Compound & Space group & Method & Visible light transmittance of a 10 nm film [%] \\
\hline
NiB2 & #225 & ML-DFT-r2SCAN & 33.0 \\
HoNi2Ge2 & #139 & ML-DFT-r2SCAN & 41.2 \\
Ca4Ti3Ga & #123 & ML-DFT-r2SCAN & 34.9 \\
Mg2AuO & P21/m & ML-DFT-r2SCAN & 45.9 \\
Co2PtSb6 & #162 & ML-DFT-r2SCAN & 11.2 \\
Ta3Mo2 & #139 & ML-DFT-r2SCAN & 20.3 \\
La10Ga2Fe5Ag2Sn5 & #99 & ML-DFT-r2SCAN & 26.0 \\
VW2Fe & #216 & ML-DFT-r2SCAN & 16.1 \\
Er2Zn5In3Ni3Ir & #69 & ML-DFT-r2SCAN & 26.5 \\
LaIn2Al & #123 & ML-DFT-r2SCAN & 19.6 \\
In3Cu2Ag3 & #189 & ML-DFT-r2SCAN & 18.2 \\
TaRh2Mo8 & I41/amd & ML-DFT-r2SCAN & 12.0 \\
Th2Bi & #12 & ML-DFT-r2SCAN & 20.2 \\
Ho3AlPt & #4 & ML-DFT-r2SCAN & 28.8 \\
Ba2AuIn3 & #25 & ML-DFT-r2SCAN & 41.4 \\
ScPt3Au4 & #71 & ML-DFT-r2SCAN & 18.1 \\
Sr3CuAu6Ge4 & #44 & ML-DFT-r2SCAN & 25.8 \\
Ni7AlSb2As2 & #139 & ML-DFT-r2SCAN & 22.5 \\
Sr2Ag4InSn & #164 & ML-DFT-r2SCAN & 45.9 \\
Ca3Ni6Sb5 & #51 & ML-DFT-r2SCAN & 38.2 \\
ScHf2TaCo8 & #160 & ML-DFT-r2SCAN & 15.9 \\
ScRu3Al2 & Cmmm & ML-DFT-r2SCAN & 42.1 \\
Ti4Rh5Sn & #123 & ML-DFT-r2SCAN & 23.2 \\
V2TeCo3Ga2 & #206 & ML-DFT-r2SCAN & 14.3 \\
Al6Co2Ge & #2 & ML-DFT-r2SCAN & 16.0 \\
Ca2VAs2 & #65 & ML-DFT-r2SCAN & 46.9 \\
Ni2Au7 & P-62m & ML-DFT-r2SCAN & 28.1 \\
Rh5AsTe5 & #12 & ML-r2SCAN+rVV10 & 23.8 \\
Ti2MgCu3Ge4 & Amm2 & ML-DFT-r2SCAN & 19.9 \\
Zr2TiW & #225 & ML-DFT-r2SCAN & 30.4 \\
Zn2Au2Sn & #127 & ML-DFT-r2SCAN & 16.7 \\
Ti4GeSiC2 & #187 & ML-DFT-r2SCAN & 24.6 \\